Machine-learning estimates, not calculations

Compound; Functional; Remark; Work per unit area to separate the interface into two free surfaces [J m-2]
tetragonal iron palladium (001) grown on tetragonal CoPt(100); ML-estimated r²SCAN+rVV10; -; 5.4
trigonal titanium ditelluride (0001) grown on wurtz-kesterite Ag2ZnSiS4(010); ML-estimated r²SCAN+rVV10; this method failed a lab check: work of separation; 0.3
tetragonal copper indium diselenide (101) grown on tetragonal silver indium sulfide (101); ML-estimated r²SCAN+rVV10; -; 1.3
tetragonal pentatungsten trisilicide (101) grown on β-Ta2N(11-2-1); ML-estimated r²SCAN+rVV10; -; 4.6